Estimated by a model fitted to DFT

- tetragonal MoSi2(101) on a D0a Cu3Al(001) substrate: ML-predicted r²SCAN+rVV10 work of separation W_sep 3 J m⁻²
- Pb(001)–Re-terminated ReB2(0001) interface: ML-predicted r²SCAN+rVV10 (remark: this method has passed no lab check, and failed one on pairs that react) work of separation W_sep 2.41 J m⁻²
- Pm-3m CuAu3(111) on Pm-3m NdCd(111): ML-predicted r²SCAN+rVV10 work of separation W_sep 2.94 J m⁻²
- P4/mmm TiAl(001) on P4/mmm Sr2Nb5O9(001): ML-predicted r²SCAN+rVV10 work of separation W_sep 2.76 J m⁻²